Properties predicted by machine learning for materials that may not exist

When the La2Sn5/H-terminated diamond(111) interface is calculated with ML-r2SCAN meta-GGA, the specific interface energy γi is -0.5 J m⁻². We ran ML-r2SCAN+rVV10 on Ca and Zn on each other's sites in CaZnTe2 [R3m] (charge: 0) and found that its site-exchange energy for two neighboring atoms is 0.6 eV. We ran ML-HSEsol on Mg26AlSbO26 [F-43m] and found that its predicted energy gap is 2.1 eV. When K7Al2Au7O17 [R-3c, No. 167] is calculated with ML-r2SCAN meta-GGA, the B0 is 49 GPa. We ran ML-r2SCAN meta-GGA on a (011)-oriented DySbO4 surface [P21/c, No. 14] (remark: 4f levels left out) and found that its valence band maximum below the vacuum level is 7.0 eV. We ran ML-r2SCAN meta-GGA on C14H22O4 [P21] and found that its ε(0) is 3.6. When an O monovacancy in K5Al4Si4O16F [I-4, No. 82] (in the growth limit that most favours this defect) is calculated with ML-r2SCAN with HSE06 band edges (remark: further charges may be stable), the ΔHf (EF = E_VBM + Eg/2) is 1.1 eV. We ran ML-r2SCAN+rVV10 on Li3WCu3P4 [P-43m, No. 215] and found that its ΔEf is -0.4 eV atom⁻¹. We ran ML-r2SCAN meta-GGA on ZrTi3Ge4 [Pm] and found that its modulus of rigidity is 74 GPa. We ran ML-r2SCAN meta-GGA on KHgAlP2 [P3m1, No. 156] (temperature: 300) and found that its isotope-pure κph at room temperature, averaged over directions (BTE, r2SCAN) is 2.3 W/mK. We ran ML-HSE06 hybrid DFT on In15GaMoPb8SO45 [P-1, No. 2] and found that its predicted energy gap is 1.3 eV. We ran ML-r2SCAN meta-GGA on ZrHf7O16 [P1, No. 1] and found that its modulus of rigidity is 110 GPa. We ran ML-r2SCAN+rVV10 on GdBi3O6 [C2/c, No. 15] and found that its modulus of rigidity is 26 GPa. We ran ML-HSE06 hybrid DFT on Ca4Hf4TiSn7O28 [P1, No. 1] and found that its predicted energy gap is 4.8 eV. We ran an ML model of a learned potential on amorphous Ga15.6La15.6Al8.8O60 and found that its density is 4.9 g/cc. We ran ML-r2SCAN+rVV10 on the (01-12) surface of K3Zr5In3Ga3Cu [R-3m] and found that its vacuum work function is 2.9 eV. When the Ni3Sn4/Si(110) interface, with Ga segregated at the interface is calculated with ML-r2SCAN meta-GGA, the specific interface energy γi is 0.7 J m⁻². We ran ML-r2SCAN, quasi-harmonic to first order on Sr3Hf2O7 [I4/mmm, No. 139] and found that its mean linear thermal expansion coefficient at room temperature from r2SCAN is 9 10⁻⁶/K. When the MoFeSeO6 homobilayer is calculated with ML-r2SCAN+rVV10 (remark: this method failed a lab check), the work of adhesion is 0.48 J m⁻². When amorphous Al28.7Ga14.1O42.9N14.3 is calculated with ML-r2SCAN with HSE06's shift (remark: a learned potential made the glass; this method failed a lab check), the predicted Eg (Tauc) is 3.9 eV. We ran ML-r2SCAN meta-GGA on Y3ScIr8 [R3m, No. 160] and found that its predicted energy gap is 0.0 eV. We ran ML-r2SCAN meta-GGA on amorphous B79P15Si6 oxide (remark: a learned potential made the glass) and found that its DC dielectric constant is 3.8. When amorphous In29.7Zn5.6Zr4.8O59.8 is calculated with ML-r2SCAN with HSE06's shift (remark: a learned potential made the glass; this method failed a lab check), the predicted Eg (Tauc) is 2.4 eV. We ran ML-G0W0 with spin-orbit coupling on Mg2Sc4InAsO12 [P21, No. 4] and found that its predicted energy gap is 5.8 eV. When Pd2TiSe3 [P21/m, No. 11] is calculated with ML-HSE06 hybrid DFT, the predicted energy gap is 0.0 eV. When the cubic YSb(100)/monoclinic Ag2SiS3(001) interface is calculated with ML-r2SCAN+rVV10 with HSE06 band edges (remark: this method failed a lab check), the Ec − EF at the interface is 0.9 eV. We ran ML-r2SCAN+rVV10 on Na2CaSn3Br10 [I41/amd, No. 141] and found that its predicted energy gap is 2.3 eV. We ran ML-r2SCAN meta-GGA on amorphous Y54Se46 oxide (remark: a learned potential made the glass) and found that its ΔEf is -2.6 eV atom⁻¹. We ran ML-r2SCAN+rVV10 with HSE06 band edges on the perovskite YScO3(100)/cubic CdTe(100) heterojunction and found that its valence band offset Ev(YScO3) − Ev(CdTe) is -2.5 eV. When FrZnFeF6 [Imma, No. 74] is calculated with ML-r2SCAN+U, the hole effective mass mp* is 2.7 m_e. We ran ML-r2SCAN+rVV10 on amorphous Nb19.5Zr10.5O69.9 (remark: a learned potential made the glass) and found that its energy of formation is -3.1 eV atom⁻¹. We ran ML-r2SCAN meta-GGA on the dilute limit of Ru doping in body-centered cubic zinc metal and found that its heat of solution with respect to the pure elemental solute is -0.1 eV.